Estimates from a network trained on simulations for materials that may not exist.

We ran ML-r2SCAN on the (01-11) face of LiGd$_3$TaO$_7$ (P-3m1, trigonal) and found that its ionisation energy is 2.87 eV. When the (001) face of Sr$_3$CaGe$_2$ (Ibam, orthorhombic) is calculated with ML-r2SCAN, the ionisation energy is 2.28 eV. When the (0001) face of ScAsS$_3$ (R-3, rhombohedral) is calculated with ML-r2SCAN, the ionisation energy is 6.35 eV. When the (111) surface of CaPtO3 (Pnma) is calculated with ML-r2SCAN, the ionisation energy is 5.43 eV. We ran ML-r2SCAN on a (010) slab of KBa4NdIn4O12 (Cmmm) (remark: 4f levels left out) and found that its ionisation energy is 4.18 eV. When the (10-14) face of MgFe$_2$PtO$_6$ (R3, rhombohedral) is calculated with ML-r2SCAN+U, the ionisation energy is 6.14 eV. We ran ML-r2SCAN on the (102) surface of AgAsO2 (P21) and found that its ionisation energy is 5.53 eV. When the (100) face of CsTe$_2$S$_4$ (P2$_1$/c, monoclinic) is calculated with ML-r2SCAN, the ionisation energy is 4.81 eV.